Calculated results with some random noise added

compound & system & method & remark & 3D migration energy barrier E$_m$ [eV] \\
\hline
zinc-blende GaAs & hafnium diffusing interstitially, q=+1, unpaired electrons: 3 & approximate HSE & The search reached its limit of time before it had tried every likely hop, so a lower path is likelier than usual; If the spin changes on the way, to 1 unpaired electrons, the barrier in r2SCAN could be as low as 0.88 eV & 1.75 \\